ML-r2SCAN predicts that Al5Ni2Ho (Immm, orthorhombic) (remark: 4f levels left out) has a predicted bandgap energy of 0.00 eV.